Properties predicted by machine learning for possibly hypothetical materials (not calculations)

With ML-r2SCAN+rVV10, we obtain for the Co₂Si(100) (Pnma)/SrIn₂P₂(0001) (P6₃/mmc) interface (remark: this method failed a lab check) a work of separation of 3.13 J/m².
With ML-DD-r2SCANH with spin-orbit coupling, we obtain for Ba1 Bi2 S4 (P6̄, no. 174) an estimated band gap of 1.61 eV.
With ML-DFT-r2SCAN, we obtain for amorphous Zr₀.₅₅Hf₀.₄₅O₀.₈₈N₀.₇₅ (remark: a learned potential made the glass) a static dielectric constant of 27.4.
Calculations on CsAl(HRbO4)F2 (C2221) with ML-r2SCAN+U and HSE06 yield an electronic permittivity of 2.14.
Calculations on O vacancy in Sr2LaSbO6 (Fm-3m) with ML-DD-RSH-CAM (remark: further charges may be stable) yield a transition level above valence band (+1/0) of 3.90 eV.
With ML-r2SCAN+rVV10, we obtain for Co2 Ga1 Sb1 Ta2 (P4̄m2, no. 115) a mean electron effective mass of 0.78 m_e.
With ML-DFT-r2SCAN, we obtain for TaNb12Re3Sn6As2C8 (R3m) a bulk modulus of 176 GPa.
With ML-r2SCAN with HSE06 band edges, we obtain for vanadium at the titanium position in indium titanate (In₂TiO₅) (Pnma, no. 62) (remark: further charges may be stable) a transition level above valence band (+1/0) of 2.81 eV.
With ML-r2SCAN+rVV10, we obtain for monolayer MoSe₂ supported on CuZn(110) a unrelaxed work of separation of 0.67 J/m².
Calculations on nickel gallate (NiGa₂O₄) (Cm, no. 8) with ML-DFT-HSE06 yield an estimated band gap of 3.00 eV.
With ML-DFT-r2SCAN, we obtain for Mn5 Rh6 Zn1 (Immm, no. 71) an estimated band gap of 0.00 eV.
Calculations on fluorine at the sulfur position in Fe2 La3 S9 Si1 (Pmm2, no. 25) with ML-r2SCAN+rVV10 with HSE06 band edges (remark: further charges may be stable) yield a transition level above valence band (0/-1) of 1.31 eV.
With ML-r2SCAN+rVV10 with HSE06 band edges, we obtain for monolayer WSSe (Se side down) supported on Sn(101) (remark: this method failed a lab check) an electron barrier of 1.10 eV.
Calculations on monolayer BiOCl on Tl(0001) with ML-r2SCAN+rVV10 with HSE06 band edges (remark: this method failed a lab check) yield an electron barrier of -0.42 eV.
Calculations on a neutral Ba vacancy in Ba5AlTi4O15 (Cm) (Ba-rich) with ML-DFT-r2SCAN yield a formation energy of 9.10 eV.
Calculations on C₇H₅BeN₄S (P1̄, no. 2) with ML-r2SCAN+rVV10 yield a bulk modulus of 13.6 GPa.
Calculations on amorphous Si₀.₅₆Hf₀.₃₈Y₀.₀₆O₁.₄₆N₀.₃₄ with ML-DFT-r2SCAN (remark: a learned potential made the glass) yield a static dielectric constant of 10.3.
With ML-DFT-r2SCAN, we obtain for the Hf4 N1 Sc1(3 0 1̄) surface (C2/c, no. 15) a surface energy of 1.97 J/m2.
With ML-r2SCAN+rVV10, we obtain for Cd2 Sn1 Te6 Tl4 (R3, no. 146) a mean electron effective mass of 0.45 m_e.
Calculations on a GaP₀.₅₆₂₅As₀.₄₃₇₅/Ga₀.₄₃₇₅In₀.₅₆₂₅As heterostructure grown on In₀.₁₈₇₅Al₀.₈₁₂₅P(001) with ML-HSE06 + SOC (remark: this method failed a lab check) yield a hole barrier from the first layer into the second of -0.55 eV.
With ML-r2SCAN+rVV10, we obtain for Ac2 S7 Si2 (P2₁/c, no. 14) (remark: without LO-TO splitting) a highest zone-center phonon frequency of 596 cm-1.
Calculations on Ba1 La7 Mg5 O24 V3 (P1, no. 1) with ML-DFT-HSE06 yield a static dielectric constant of 36.3.
Calculations on the (112) surface of SrAl2S4 (I-4) with ML-r2SCAN+rVV10 yield an ionization energy of 6.11 eV.
With ML-DFT-HSE06, we obtain for rhodium at the sulfur position in wurtz-stannite Ag₂CdSiS₄ (remark: further charges may be stable) a transition level above valence band (0/-1) of 1.26 eV.
Calculations on amorphous Hf0.67Zr0.19Si0.14OxNy (N/(N+O) = 0.28) with ML-r2SCAN+rVV10 (remark: a learned potential made the glass) yield a density of 8.11 g/cm³.
Calculations on Ge1 Ir4 Pt1 Te2 V2 (Pnnm, no. 58) with ML-DFT-r2SCAN yield a shear modulus of 67 GPa.
Calculations on F8 Mo2 Zn1 (P4̄, no. 81) with ML-r2SCAN+U yield an estimated band gap of 3.94 eV.
With ML-DFT-r2SCAN, we obtain for the (001) surface of Zr4P (C2/m) a work function of 3.74 eV.
Calculations on Ir at infinite dilution in rhenium (Re) (P6₃/mmc, no. 194) with ML-DFT-r2SCAN yield a heat of solution from its element of -0.68 eV.
Calculations on amorphous Si₀.₈₂B₀.₁₈O₀.₃₆N₁.₀₃ with ML-r2SCAN+rVV10 (remark: a learned potential made the glass) yield a formation energy of -1.43 eV/atom.
Calculations on iodine at the selenium position in indium monoselenide (InSe) (R3m, no. 160) (Δμ at the growth limit of lowest defect ΔH_f) with ML-r2SCAN+rVV10 with HSE06 band edges (remark: further charges may be stable) yield a formation energy with Fermi level in mid gap of 0.74 eV.
Calculations on the Zr(0001)/ZrO₂(001) (baddeleyite structure) interface with ML-r2SCAN+rVV10 (remark: this method failed a lab check) yield a work of separation of 2.66 J/m².